These calculated values have been blurred a little, so none is exact

At the approximate HSE06 hybrid DFT level, In on Hf's site next to N on O's site in monoclinic HfO2 [P21/c] shows a (+4/+3) level's depth below the conduction band minimum of 5.56 eV.
At the approximate HSE06 hybrid DFT level, a defect pair of an As substitutional and a Sb substitutional in Si shows a (+2/+1) level's depth below the conduction band minimum of 0.07 eV.
At the approximate HSE06 hybrid DFT level, a defect pair of an Al dopant on a Si site and a Mg dopant on a Si site in 4H-SiC (remark: at or just beyond a band edge in HSE06) shows a (+1/0) level's depth below the conduction band minimum of 3.09 eV.